A fitted model's guesses for real and hypothetical materials:

* LiCrGeO4 (P4322): ML-r2SCAN+U effective mass of a hole (m*h) 10.6 mₑ
* In0.8125Al0.1875P0.875Sb0.125/InAs0.3125P0.6875 interface on InP(001): ML-HSE06 with spin–orbit coupling (remark: this method failed a lab check) ΔEc (second layer relative to the first layer) -0.32 eV
* HgBi8Sb3Rh2 (110) (P42/nmc): ML-r2SCAN+rVV10 E_surf 0.55 J/m^2
* Ba2La2Cu2Ti2O11 (Pmc21): ML-r2SCAN+U G-modulus 71 GPa
* Li4ZnHfO6 (C2): ML-DFT-r2SCAN incompressibility 99 GPa
* Zn6SiGe2Te12 (103) (I-4): ML-DFT-r2SCAN E_surf 0.38 J/m^2
* amorphous Ge53Se35Te12: ML-DFT-r2SCAN (remark: a learned potential made the glass) static dielectric constant ε0 23.8
* Li4Ca2MgSi2N6 (C2/m), Sn-on-Si substitution (SnSi): ML-DD-RSH-CAM (remark: further charges may be stable) (+1/0) defect level above the top of the valence band 1.04 eV
* In7GeIrO8 (F-43m): ML-DFT-HSE06 ion-clamped dielectric constant 6.25
* Rb2Ca2(SO4)3 (P213): ML-r2SCAN+rVV10 incompressibility 40.3 GPa
* Pb2Br3Cl (C2/m): ML-DFT-HSE06 predicted band gap Eg 3.67 eV
* Cd5S4Se (100) (I-4): ML-r2SCAN+rVV10 E_vac − E_VBM 6.16 eV
* InGaS2 (Ccc2): ML-r2SCAN+rVV10 (remark: without LO-TO splitting) highest optical phonon frequency at Γ 362 cm-1
* HfRu/amorphous Al2O3 gate stack: ML-DFT-r2SCAN (remark: a learned potential made the glass) unrelaxed interfacial separation energy per unit area 2.98 J/m^2
* cubic Rb2Te(111) covered by cubic InP(110): ML-r2SCAN+rVV10 with HSE06 band edges ΔEv (film relative to the substrate) -0.24 eV
* Os(0001) on HfGeO4(001) (scheelite structure): ML-r2SCAN+rVV10 with HSE06 band edges n-type Schottky barrier 2.32 eV